Crystal; Space group; Theory; Intraband plasma frequency [eV]
Nb₂Mn₁₂Ti₈Hf; P4₂/mmc, tetragonal; ML-r²SCAN; 3.28